This document contains no calculations or measurements, only machine-learned estimates of what each named method would give. Some random noise has been added.

ML-estimated r²SCAN interfacial segregation energy for indium substituting for Ge placed at the Ir<sub>2</sub>Si-on-Ge(111) interface (remark: an idealized interface): -1.0 eV.
For one indium atom in place of a host Si atom placed at the YZn-on-Si(110) interface (remark: an idealized interface), we find the ML-estimated r²SCAN interface segregation energy to be -1.77 eV.
Within ML-estimated r²SCAN, the segregation energy (energy change on moving the dopant from inside the semiconductor to its most stable interface site) for one sulfur atom in place of a host Ge atom at the interface of Lu<sub>3</sub>Si<sub>5</sub> on Ge(100) (remark: an idealized interface) comes to -3.6 eV.
The ML-estimated r²SCAN prediction for the dopant segregation energy (best interface site relative to the semiconductor interior, negative if the interface is preferred) of an interface between V<sub>3</sub>Ge (relaxed from COD 1538974) and Ge(110) containing one zinc atom in an interstitial position (remark: an idealized interface) is about -2.34 eV.
Going by ML-estimated r²SCAN, the segregation energy per dopant atom for an interstitial oxygen atom at the plane of contact between YGe and Si(100) (remark: an idealized interface) should be -2.36 eV.
The ML-estimated r²SCAN prediction for the segregation energy of an extra hafnium atom between lattice sites at an interface site in the Ta<sub>2</sub>Si (CuAl2 type)/SiGe(100) stack (remark: an idealized interface) is -3.9 eV.
In the case of aluminum at an interstitial site where ErSb meets SiGe(110) (remark: an idealized interface), the segregation energy (negative when the best interface site is more stable than a site inside the semiconductor) from ML-estimated r²SCAN is -3.2 eV.
In the case of the Sc_i defect at the buried interface of V<sub>3</sub>Ir (relaxed from COD 1523683)-covered Si(100) (remark: an idealized interface), the interfacial segregation energy from ML-estimated r²SCAN is -3.1 eV.
With the ML-estimated r²SCAN functional, the interfacial segregation energy (energy at the preferred interface site, taking the semiconductor interior as zero) for gallium substituting for Si where Rh meets Si(111) (remark: an idealized interface) works out to -0.93 eV.
ML-estimated r²SCAN | gallium substituting for Si at the interface of RhGa (relaxed from COD 1540930) on Si(111) (remark: an idealized interface) | interface segregation energy (referenced to the dopant inside the semiconductor, negative if the best interface site attracts it) | -1.0 eV
This section concerns germanium occupying one Si site sitting between the ZrGe film and the Si(111) surface (remark: an idealized interface), whose interfacial segregation energy in ML-estimated r²SCAN is -0.3 eV.
